{"formula": "FrNbN2", "sg": "R-3m", "case": "(10-11) surface", "xc": "ML-r2SCAN+rVV10", "surface energy [J/m^2]": 0.55}
{"formula": "Nb1 Ni5 Zn4", "sg": "P4/mmm", "xc": "ML-DFT-r2SCAN", "estimated bandgap energy [eV]": 0.00}
{"formula": "As2MgSiSeS3", "sg": "Ibam", "case": "at 300 K", "xc": "ML-DFT-r2SCAN", "lattice thermal conductivity κl in the absence of isotopic disorder [W m⁻¹ K⁻¹]": 3.7}
{"formula": "Al1 N1 O2 Zn2", "sg": "Cc", "xc": "ML-DFT-r2SCAN", "B0 [GPa]": 164}